All values below are estimates from a machine-learned model of what the named method would give, not calculations or measurements. Some random noise has been added.

Q: What is the surrogate r2SCAN segregation energy (final minus initial energy as the dopant leaves the semiconductor interior for the best interface site) for an interstitial Ag atom at an interface site in the Lu3Si5/Ge(110) stack (remark: an idealized interface)? A: about -1.6 eV.
The short answer is that the surrogate r2SCAN interfacial segregation energy (energy at the preferred interface site, taking the semiconductor interior as zero) for a single Mn interstitial at the plane of contact between ScGe and Ge(001) (remark: an idealized interface) is about -2.41 eV.
With surrogate HSE06, the neutral-state binding energy for a defect pair in zinc-blende ZnSe with an interstitial Cr atom next to an extra Ti atom between lattice sites is 2.1 eV.
We consider the Si-on-Ga substitution directly beside the O-on-Sb substitution in zinc-blende GaSb, for which the surrogate HSE06 pairing energy (isolated neutral defects minus neutral pair, positive if bound) is about 0.7 eV.
If you need the pair stabilization energy (energy saved by combining two neutral defects into a neutral complex) for Sr occupying one Si site and the Zr-on-Ge substitution on neighbouring sites in SiGe, ordered as zinc blende (the real alloy is random), surrogate HSE06 gives about 2.6 eV.
Method: surrogate r2SCAN; property: impurity-modified work of separation; structure: NiSi(011) (MnP structure) coated with Pb(001), with 1.1e15 Cl atoms per square centimetre at the boundary (remark: not checked against measurements); value: about 0.6 J/m2.
For the Si monovacancy and a single O atom replacing Si side by side in SiGe, ordered as zinc blende (the real alloy is random), the binding energy (cost of moving the two defects far apart, all species neutral) at the surrogate HSE06 level of theory is about 1.9 eV.
Result for the F_i defect at the boundary between Si(110) and a film of ZrSi2 (C49) (remark: an idealized interface), surrogate r2SCAN level, minimum segregation energy (interface minus semiconductor interior, at the most favourable site): -2.0 eV.
For the relaxed work of separation (impurity left on the energetically preferred surface) for the Sn(100)/V-ended cubic perovskite-type SrVO3(001) interface with C at 1/4 monolayer coverage (remark: this method has passed no lab check, and failed one on pairs that react), the surrogate r2SCAN+rVV10 value is 0.8 J/m².
Result for one Ti atom in place of a host Ge atom in the first coordination shell of one Sn atom in place of a host Ge atom in rutile GeO2 (remark: all defects neutral), surrogate HSE06 level, pair binding energy: 0.4 eV.
Note that the surrogate HSE06 pair stabilization energy (energy saved by combining two neutral defects into a neutral complex) for the nearest-neighbour pair of the Ga-on-Zn substitution and one Ge atom in place of a host Zn atom in zinc-blende ZnSe is 0.9 eV.
Method: surrogate HSE06; property: incremental binding energy (separate cluster and interstitial minus the combined complex, all neutral); structure: the Ni interstitial held at the P4V complex in Si; value: 2.8 eV.
Surrogate r2SCAN predicts the interfacial dopant segregation energy for the W_i defect in the interfacial region of RhSi (FeSi type)/Si(110) (remark: an idealized interface) to be -1.8 eV.
We report the surrogate HSE06 complex binding energy (sum of the two neutral formation energies minus that of the neutral pair) for the first-neighbour pair formed by one Li atom in an interstitial position and the H_O substitutional defect in Al2O3 (C2/m) as 2.4 eV.
Density functional theory with surrogate HSE06 puts the pairing energy (isolated neutral defects minus neutral pair, positive if bound) for the O_i defect in the first coordination shell of Cd at a site normally held by B in BAs at 0.8 eV.
For the Sc_i defect immediately neighbouring an extra Ta atom between lattice sites in Y2O3 (Ia-3), we find the surrogate HSE06 pair stabilization energy (energy saved by combining two neutral defects into a neutral complex) to be 0.3 eV.
With exchange and correlation described by surrogate r2SCAN, the segregation energy for In occupying one Si site at an interface site in the IrGe/SiGe(110) stack (remark: an idealized interface) is -0.6 eV.
For the separation energy per unit area (after relaxation, impurity kept on the side that minimizes the energy) of Ni(001) in contact with delafossite-type PtCoO2(01-12) across an interface containing 7.2 atoms/nm² of F (remark: this method has passed no lab check, and failed one on pairs that react), surrogate r2SCAN+rVV10 yields 1.40 J/m².
